Estimated by a model fitted to DFT

When γ′-Cu$_{3}$Al (021)/cubic C (111) is calculated with surrogate r²SCAN+rVV10 (remark: this method failed a lab check: work of separation), the work of separation W$_{sep}$ is 4.25 J/m2.

When NaCl-type NdTe (100)/cubic Rb$_{2}$SnCl$_{6}$ (100) is calculated with surrogate r²SCAN+rVV10 (remark: this method failed a lab check: work of separation), the work of separation W$_{sep}$ is 0.28 J/m2.

We ran surrogate r²SCAN+rVV10 on Ce (111)/Li$_{2}$SiO$_{3}$ (100) (remark: this method failed a lab check: a work of adhesion's change between two substrates) and found that its work of separation W$_{sep}$ is 0.96 J/m2.

When Immm RbO(011) on R-3m RbLuO2(10-14) is calculated with surrogate r²SCAN+rVV10, the work of separation W$_{sep}$ is 0.34 J/m2.